Surrogate-model predictions for possibly hypothetical materials (not calculations)

formula & theory & remark & ⟨CN⟩ \\
\hline
melt-quenched amorphous Ge$_{8}$Sb$_{14}$Te$_{78}$ (at.%) & ML-r2SCAN+rVV10 & a learned potential made the glass & 3 \\